Within ML-r2SCAN shifted to the HSE06 gap, CaYCuTe2Se (Cmcm) is found to have an ideal solar cell efficiency for a 0.5 μm thick absorber with direct absorption only of 17.1 %. Mn8H13IO3 (P-1, No. 2) was studied in ML-r2SCAN+rVV10 shifted to the HSE06 gap, where its ideal solar cell efficiency for a 0.5 μm thick absorber with direct absorption only equals 11.7 %. Within ML-r2SCAN+rVV10 shifted to the HSE06 gap, W2RuAl3Cs3Se13 (R32, No. 155) is found to have an ideal solar cell efficiency for a 0.5 μm thick absorber with direct absorption only of 20.0 %. MgSc2S4 (Pnma) was studied in ML-r2SCAN shifted to the HSE06 gap, where its ideal solar cell efficiency for a 0.5 μm thick absorber with direct absorption only equals 3.1 %. Tm2Ce7Sr14O32 (P-1, No. 2) was studied in ML-r2SCAN shifted to the HSE06 gap, where its ideal solar cell efficiency for a 0.5 μm thick absorber with direct absorption only equals 2.7 %. Within ML-r2SCAN shifted to the HSE06 gap, MnPt(GeN)6 (Fm-3m) is found to have an ideal solar cell efficiency for a 0.5 μm thick absorber with direct absorption only of 13.9 %. Within ML-r2SCAN+rVV10 shifted to the HSE06 gap, YNaCs2As2 (Ibam, No. 72) is found to have an ideal solar cell efficiency for a 0.5 μm thick absorber with direct absorption only of 13.2 %. TiLi8O6 (P6_3cm, No. 185) was studied in ML-r2SCAN shifted to the HSE06 gap, where its ideal solar cell efficiency for a 0.5 μm thick absorber with direct absorption only equals 0.0 %.